| compound | space group | case | functional | remark | charge-state transition level (-/0) referenced to the VBM [eV] |
|---|---|---|---|---|---|
| LaY<sub>7</sub>O<sub>12</sub> | C2/c | manganese replacing yttrium | ML-r2SCAN with HSE06 band edges | further charges may be stable | 2.8 |
| tetragonal AgCuAl₂S₄ | I4̄2m, No. 121 | sulfur-site nitrogen (N(S)) | ML-HSE06 hybrid DFT | further charges may be stable | 0.7 |
| orthorhombic KSi₃As₂P | Pbam, No. 55 | silicon-site boron (B(Si)) | ML-DD-RSH-CAM | further charges may be stable | 0.5 |
| monoclinic GaAl₂As₃ | Cc, No. 9 | arsenic antisite on the gallium site (As(Ga)) | ML-r2SCAN with HSE06 band edges | further charges may be stable | 2.0 |
| hexagonal Na₂LiBi | P6₃/mmc, No. 194 | hydrogen interstitial (Hᵢ) | ML-HSE06 hybrid DFT | further charges may be stable | 0.3 |
| Ag6SnWS8 | F-43m | Ag vacancy | ML-HSE06 hybrid DFT | further charges may be stable | 0.1 |
| ZnAl2O4 | Fd-3m | Mg on Al's site | ML-r2SCAN with HSE06 band edges | further charges may be stable | 1.2 |
| rhombohedral MgTiO₃ (magnesium titanate) | R3̄, No. 148 | magnesium-site cobalt (Co(Mg)) | ML-HSE06 hybrid DFT | further charges may be stable | 4.5 |
| SrCuSbOSe2 | P21/m | Sn on Sb's site | ML-r2SCAN with HSE06 band edges | further charges may be stable | 0.1 |
| rhombohedral BaNbReO₇ | R3̄, No. 148 | niobium-site zinc (Zn(Nb)) | ML-HSE06 hybrid DFT | further charges may be stable | 1.9 |
| cubic NdNiSb | F4̄3m, No. 216 | neodymium-site lithium (Li(Nd)) | ML-HSE06 hybrid DFT | further charges may be stable; 4f levels left out | 0.0 |
| monoclinic ordered BaSi₀.₆Ge₀.₄S₃ | C2/c, No. 15 | sulfur vacancy (V(S)) | ML-HSE06 hybrid DFT | further charges may be stable | 3.1 |
| AlF3 | R-3c | S on F's site | ML-r2SCAN with HSE06 band edges | further charges may be stable | 6.6 |
| rhombohedral Ag₆Mg₃As₄S₁₂ | R3, No. 146 | magnesium vacancy (V(Mg)) | ML-HSE06 hybrid DFT | further charges may be stable | 0.4 |
| tetragonal HfS₂ (hafnium disulfide) | I4̄2d, No. 122 | sulfur vacancy (V(S)) | ML-DD-RSH-CAM | further charges may be stable | 3.1 |
| monoclinic Al₂O₃ (aluminum oxide) | C2/m, No. 12 | aluminum-site cobalt (Co(Al)) | ML-HSE06 hybrid DFT | further charges may be stable | 2.7 |
| triclinic ScGa₇O₁₂ | P1̄, No. 2 | oxygen-site nitrogen (N(O)) | ML-r2SCAN with HSE06 band edges | further charges may be stable | 1.9 |
| trigonal BiSnNbO₆ | P3̄1c, No. 163 | niobium-site tungsten (W(Nb)) | ML-HSE06 hybrid DFT | further charges may be stable | 2.8 |
| orthorhombic Li₈Tb₄DyEr₃Se₁₆ | Cmm2, No. 35 | lithium antisite on the terbium site (Li(Tb)) | ML-r2SCAN with HSE06 band edges | further charges may be stable; 4f levels left out | 0.3 |
| triclinic CuGa₂RhS₅ | P1, No. 1 | copper vacancy (V(Cu)) | ML-HSE06 hybrid DFT | further charges may be stable | 0.1 |
| tetragonal CuInSiS₄ | I4̄, No. 82 | sulfur-site chlorine (Cl(S)) | ML-HSE06 hybrid DFT | further charges may be stable | 2.2 |
| orthorhombic Ir₂S₃ (iridium(III) sulfide) | Pbcn, No. 60 | iridium-site vanadium | ML-HSE06 hybrid DFT | further charges may be stable | 0.9 |
| C8H13ClN4O3 | C2 | Au on N's site | ML-r2SCAN+rVV10 with HSE06 band edges | further charges may be stable | 3.7 |
| Ga2SiSe | I-42d | Pt on Ga's site | ML-HSE06 hybrid DFT | further charges may be stable | 0.8 |
| cubic CaCo₂O₄ | Fd3̄m, No. 227 | calcium-site antimony (Sb(Ca)) | ML-r2SCAN with HSE06 band edges | further charges may be stable | 3.0 |
| BaS3 | P-421m | S vacancy | ML-r2SCAN with HSE06 band edges | further charges may be stable | 2.3 |
| GeO2 | P3121 | As on Ge's site | ML-r2SCAN with HSE06 band edges | further charges may be stable | 4.2 |
| BaCeAuSeS2 | Cmcm | N on Se's site | ML-DD-RSH-CAM | further charges may be stable | 1.5 |
| orthorhombic CaBiO₂Cl | Cmcm, No. 63 | oxygen vacancy (V(O)) | ML-DD-RSH-CAM | further charges may be stable | 4.7 |
| CaSiO3 | P21/c | N on O's site | ML-r2SCAN with HSE06 band edges | further charges may be stable | 2.8 |
| cubic Ba₂YSbO₆ | Fm3̄m, No. 225 | antimony-site phosphorus (P(Sb)) | ML-HSE06 hybrid DFT | further charges may be stable | 4.2 |
| monoclinic HfO₂ (hafnia) | P2₁/c, No. 14 | hafnium-site yttrium (Y(Hf)) | ML-r2SCAN with HSE06 band edges | further charges may be stable | 0.7 |